Rough figures, taken from calculations and perturbed at random.

In the case of 1L-GeSe in contact with W(110) (remark: the sheet didn't stay whole), the work per unit area to rigidly separate the interface from approximate r2SCAN+rVV10 is about 3.86 J m⁻².
[approximate r2SCAN] The unrelaxed Wad for a film of largely disordered Hf3Ir on HfSiO4, with 7 O/nm² at the interface (remark: a learned potential made the glass) is about 2.16 J m⁻².
Note that the approximate r2SCAN+rVV10 work per unit area to rigidly separate the interface for monolayer α-In2Se3 (tetrahedral In down) on HfTe2 is about 0.06 J m⁻².
In the approximate r2SCAN+rVV10 description of 1L-PbI2 in contact with NbN(100) (remark: the sheet didn't stay whole), the work per unit area to rigidly separate the interface is about 0.50 J m⁻².
The value we adopt for the approximate r2SCAN+rVV10 work per unit area to rigidly separate the interface of 1L-GaTe in contact with ZrTe2 is 0.02 J m⁻².
